Properties predicted by machine learning for materials that may not exist (not simulated directly).

## Al3BeMgB7 in P-6m2, #187
ML-r²SCAN results
predicted energy gap: 0.0 eV

## SnBa3P3 in P2_1/c, #14, Ge substituting for P (Ge(P))
ML-HSE06 results
remark: further charges may be stable
acceptor ionization energy (-1/0): 0.4 eV

## TcBe3 in P63/mmc, (0001) surface
ML-r²SCAN results
WF: 5.0 eV

## Ni2In on GaN(0001)
ML-r²SCAN results
interfacial energy: 1.1 J/m2

## Pt3Mg2Ca3 in P6_3/mcm, #193, (11-20) facet
ML-r²SCAN results
WF: 3.0 eV

## C6H5InN4O2W in P21/c
ML-r2SCAN+rVV10 results
effective mass of electrons: 6 m0

## Cd7Pd4Sr3 in Immm, #71, (1 1 4) facet
ML-r²SCAN results
WF: 3.4 eV

## ordered In0.75Ga0.25Sb in P-43m, #215, (1 0 0) facet, from the bulk band edges
ML-HSE06 results
ionisation energy: 4.5 eV

## CaGe4Se5 in I4/m, #87, temperature: 300
ML-r2SCAN+rVV10 results
mean κ_lat at 300 K with no phonon–isotope scattering (r2SCAN phonon BTE): 1.8 W/mK

## Tl2GaF8 in C2/m
ML-r²SCAN results
rigidity modulus: 23 GPa

## a-Si0.73Mg0.16Ta0.11O1.9
ML-r²SCAN results
remark: a learned potential made the glass
predicted electronic gap counting tail states: 3.9 eV

## CP2S4 in Pna2_1, #33, (1 1 0) facet
ML-r2SCAN+rVV10 results
ionisation energy: 6.0 eV